Surrogate-model predictions

P63/mmc Pm(0001) on P42/mnm MgF2(110) was studied in estimated r2SCAN+rVV10 (remark: this method failed a lab check: work of separation), where its work of separation equals 0.9 J/m2.
the NbB(010) [Cmcm]/FePt(001) [P4/mmm] interface was studied in estimated r2SCAN+rVV10, where its work of separation equals 4.4 J/m2.
Within estimated r2SCAN+rVV10, the Sc3InN(111) [Pm-3m]/6H SiC(0001)B interface (remark: this method failed a lab check: work of separation) is found to have a work of separation of 4.56 J/m2.
Fd-3m C(100) on C2/m Lu2Si2O7(110) was studied in estimated r2SCAN+rVV10, where its work of separation equals 1.19 J/m2.
the YRh2(111) [Fd-3m]/Re(0001) [P6_3/mmc] interface was studied in estimated r2SCAN+rVV10, where its work of separation equals 3.89 J/m2.
Pm-3m LuPd(100) on Fm-3m PbSe(110) was studied in estimated r2SCAN+rVV10 (remark: this method failed a lab check: work of separation), where its work of separation equals 2.17 J/m2.
Within estimated r2SCAN+rVV10, the GaN(111)B [F-43m]/Rb2Se(111) [Fm-3m] interface is found to have a work of separation of 1.2 J/m2.
the Rh(100) [Fm-3m]/LaMg(100) [Pm-3m] interface was studied in estimated r2SCAN+rVV10, where its work of separation equals 4.14 J/m2.